# Learned estimates of DFT results for known or invented materials (not calculations)

Compound; Theory; Remark; ΔVth [V]
amorphous SiO2/HfO2 gate stack with 75% Pb–25% Ga oxide dipole layer; ML-DFT-r2SCAN; "a learned potential made the glass; this method failed a lab check; the HfO2 is largely crystalline"; -0.769
amorphous SiO2/HfO2 gate stack with 75% Rb–25% Dy oxide dipole layer; ML-DFT-r2SCAN; "a learned potential made the glass; this method failed a lab check; the HfO2 is largely crystalline"; -1.717
amorphous SiO2/HfO2 with an oxide layer of 75% Ti and 25% Mg; ML-DFT-r2SCAN; "a learned potential made the glass; this method failed a lab check; the HfO2 is largely crystalline"; -0.132
amorphous SiO2/HfO2 gate stack with 50% Ga–50% Nd oxide dipole layer; ML-DFT-r2SCAN; "a learned potential made the glass; this method failed a lab check; the HfO2 is largely crystalline"; -0.307
amorphous SiO2/HfO2 gate stack with 50% Gd–50% Ta oxide dipole layer; ML-DFT-r2SCAN; "a learned potential made the glass; this method failed a lab check; the HfO2 is largely crystalline"; -0.209
amorphous SiO2/HfO2 gate stack with 50% Ba–50% Sc oxide dipole layer; ML-DFT-r2SCAN; "a learned potential made the glass; this method failed a lab check; the HfO2 is largely crystalline"; -0.869
amorphous SiO2/HfO2 gate stack with 75% Zr–25% La oxide dipole layer; ML-DFT-r2SCAN; "a learned potential made the glass; this method failed a lab check; the HfO2 is largely crystalline"; -0.257
amorphous SiO2/HfO2 with an oxide layer of 75% In and 25% Bi; ML-DFT-r2SCAN; "a learned potential made the glass; this method failed a lab check; the HfO2 is largely crystalline"; -0.348
amorphous SiO2/HfO2 gate stack with 50% Ta–50% Tm oxide dipole layer; ML-DFT-r2SCAN; "a learned potential made the glass; this method failed a lab check; the HfO2 is largely crystalline"; -0.083
amorphous SiO2/HfO2 gate stack with 75% Ce–25% Ta oxide dipole layer; ML-DFT-r2SCAN; "a learned potential made the glass; this method failed a lab check; the HfO2 is largely crystalline"; -0.473
amorphous SiO2/HfO2 with an oxide layer of 75% B and 25% Hg; ML-DFT-r2SCAN; "a learned potential made the glass; this method failed a lab check; the HfO2 is largely crystalline"; -0.569
amorphous SiO2/HfO2 gate stack with 75% Na–25% Lu oxide dipole layer; ML-DFT-r2SCAN; "a learned potential made the glass; this method failed a lab check; the HfO2 is largely crystalline"; -1.337
amorphous SiO2/HfO2 gate stack with 75% V–25% Li oxide dipole layer; ML-DFT-r2SCAN; "a learned potential made the glass; this method failed a lab check; the HfO2 is largely crystalline"; -0.522
amorphous SiO2/HfO2 gate stack with 75% P–25% Ca oxide dipole layer; ML-DFT-r2SCAN; "a learned potential made the glass; this method failed a lab check; the HfO2 is largely crystalline"; -0.546
amorphous SiO2/HfO2 with an oxide layer of 75% Ba and 25% Te; ML-DFT-r2SCAN; "a learned potential made the glass; this method failed a lab check; the HfO2 is largely crystalline"; -1.191
amorphous SiO2/HfO2 with an oxide layer of 50% Lu and 50% Tm; ML-DFT-r2SCAN; "a learned potential made the glass; this method failed a lab check; the HfO2 is largely crystalline"; -0.239
amorphous SiO2/HfO2 gate stack with 75% Pb–25% C oxide dipole layer; ML-DFT-r2SCAN; "a learned potential made the glass; this method failed a lab check; the HfO2 is largely crystalline"; -0.890
a-SiO2/a-HfO2 heterostructure with a ternary oxide interlayer of 50 cation% Ac and 50 cation% Sn at a cation sheet density of 3.6×10¹⁴ cm⁻²; ML-DFT-r2SCAN; "a learned potential made the glass; this method failed a lab check; the HfO2 is largely crystalline"; -0.401
amorphous SiO2/HfO2 gate stack with 75% Nd–25% Ba oxide dipole layer; ML-DFT-r2SCAN; "a learned potential made the glass; this method failed a lab check; the HfO2 is largely crystalline"; -0.848
a-SiO2/a-HfO2 heterostructure with a ternary oxide interlayer of 50 cation% Be and 50 cation% Ho at a cation sheet density of 10.9×10¹⁴ cm⁻²; ML-DFT-r2SCAN; "a learned potential made the glass; this method failed a lab check; the HfO2 is largely crystalline"; -0.183
amorphous SiO2/HfO2 gate stack with 50% Y–50% W oxide dipole layer; ML-DFT-r2SCAN; "a learned potential made the glass; this method failed a lab check; the HfO2 is largely crystalline"; -0.248
amorphous SiO2/HfO2 gate stack with 50% Mg–50% Li oxide dipole layer; ML-DFT-r2SCAN; "a learned potential made the glass; this method failed a lab check; the HfO2 is largely crystalline"; -0.648
amorphous SiO2/HfO2 gate stack with 50% Ba–50% Te oxide dipole layer; ML-DFT-r2SCAN; "a learned potential made the glass; this method failed a lab check; the HfO2 is largely crystalline"; -1.040
amorphous SiO2/HfO2 gate stack with 50% Ge–50% Pm oxide dipole layer; ML-DFT-r2SCAN; "a learned potential made the glass; this method failed a lab check; the HfO2 is largely crystalline"; -0.292
amorphous SiO2/HfO2 gate stack with 75% Ti–25% Zr oxide dipole layer; ML-DFT-r2SCAN; "a learned potential made the glass; this method failed a lab check; the HfO2 is largely crystalline"; -0.066
amorphous SiO2/HfO2 with an oxide layer of 75% Ge and 25% Tl; ML-DFT-r2SCAN; "a learned potential made the glass; this method failed a lab check; the HfO2 is largely crystalline"; -0.508
amorphous SiO2/HfO2 gate stack with 75% Nd–25% Y oxide dipole layer; ML-DFT-r2SCAN; "a learned potential made the glass; this method failed a lab check; the HfO2 is largely crystalline"; -0.545
amorphous SiO2/HfO2 gate stack with 75% Sn–25% B oxide dipole layer; ML-DFT-r2SCAN; "a learned potential made the glass; this method failed a lab check; the HfO2 is largely crystalline"; -0.041
amorphous SiO2/HfO2 with an oxide layer of 75% Pr and 25% Ge; ML-DFT-r2SCAN; "a learned potential made the glass; this method failed a lab check; the HfO2 is largely crystalline"; -0.486
a-SiO2/a-HfO2 heterostructure with a ternary oxide interlayer of 50 cation% Cs and 50 cation% Ti at a cation sheet density of 3.6×10¹⁴ cm⁻²; ML-DFT-r2SCAN; "a learned potential made the glass; this method failed a lab check; the HfO2 is largely crystalline"; -1.132
amorphous SiO2/HfO2 gate stack with 75% P–25% Sn oxide dipole layer; ML-DFT-r2SCAN; "a learned potential made the glass; this method failed a lab check; the HfO2 is largely crystalline"; -0.425
amorphous SiO2/HfO2 gate stack with 75% Ti–25% B oxide dipole layer; ML-DFT-r2SCAN; "a learned potential made the glass; this method failed a lab check; the HfO2 is largely crystalline"; -0.097